{"formula": "LaRhPdTi₂(100) surface", "sg": "I4̄m2", "xc": "ML-DFT-r2SCAN", "work function [eV]": 3.39}
{"formula": "BAs (boron arsenide)", "sg": "F4̄3m", "case": "interstitial Li (Liᵢ)", "xc": "ML-r2SCAN with HSE06 band edges", "remark": "further charges may be stable", "transition level above valence band (+1/0) [eV]": 1.84}
{"formula": "a-HfTeSe (atomic ratio Hf:Te:Se = 7:67:26)", "xc": "ML-r2SCAN+rVV10", "remark": "a learned potential made the glass", "density [g/cm³]": 5.58}
{"formula": "Tl₂NpF₆", "sg": "C2/c", "xc": "ML-DFT-r2SCAN", "remark": "without LO-TO splitting", "highest zone-center phonon [cm-1]": 471}
{"formula": "KNaGdTaO₅", "sg": "P4/nmm", "case": "neutral O monovacancy (V_O), in the oxygen-rich limit", "xc": "ML-DFT-r2SCAN", "formation energy [eV]": 6.22}
{"formula": "CaPd2Cd", "sg": "I4/mmm", "case": "(112) surface", "xc": "ML-DFT-r2SCAN", "work function [eV]": 3.37}
{"formula": "P6₃/m Nb₃Te₄(101̄0)/Ia3̄d Y₃Al₅O₁₂(100) stack", "xc": "ML-r2SCAN+rVV10 with HSE06 band edges", "remark": "this method failed a lab check", "electron barrier [eV]": 1.71}
{"formula": "Zr/amorphous ZrO₂ interface, interfacial oxygen 7 nm⁻²", "xc": "ML-DFT-r2SCAN", "remark": "a learned potential made the glass", "unrelaxed work of separation [J/m²]": 3.34}
{"formula": "Hf₇Ga₂₄Fe(110) surface", "sg": "Fm3̄m", "xc": "ML-DFT-r2SCAN", "surface energy [J/m2]": 1.12}
{"formula": "Pb(111) on Li3PO4(110) (lithiophosphate structure)", "xc": "ML-r2SCAN+rVV10", "remark": "this method failed a lab check", "work of separation [J/m²]": 0.28}
{"formula": "interface of β-Al₁.₅In₀.₂₅Ga₀.₂₅O₃ with β-AlGaO₃ on a (2̄01) β-Al₁.₅Ga₀.₅O₃ substrate", "xc": "an ML model of a dielectric-dependent hybrid with spin–orbit coupling", "remark": "this method failed a lab check", "electron barrier from the first layer into the second [eV]": -0.07}
{"formula": "ordered In₀.₈₇₅Al₀.₁₂₅Sb", "sg": "F4̄3m", "case": "Ge at the Sb position (Ge_Sb)", "xc": "an ML model of the study of a defect (r2SCAN+rVV10, against HSE06's band edges)", "remark": "further charges may be stable", "defect's formation energy in mid-gap, under the growth that favours it [eV]": 0.28}